# Neural-network predictions for materials that may not exist (not calculations)

Calculations on a neutral Cu vacancy in ErCuAs2 (space group P4/nmm) (Cu-rich) with ML-DFT-r2SCAN (remark: 4f moments left out) yield a change in total magnetic moment of 0.00 μ_B.